Estimated by a model fitted to DFT

At the surrogate HSE06 level, a vacancy of Si next to interstitial Cl in zircon-type HfSiO4 (remark: shallow levels aren't counted) shows a thermodynamic charge transition level (+1/0) from the valence band of 1.81 eV.